Surrogate-model predictions

Formula	Method	Work of separation [J/m²]
PdSi(011) on top of Pt<sub>2</sub>Si(101)	ML-r²SCAN+rVV10	2.47
Sn(110) on top of TiAl<sub>3</sub>(101)	ML-r²SCAN+rVV10	2.26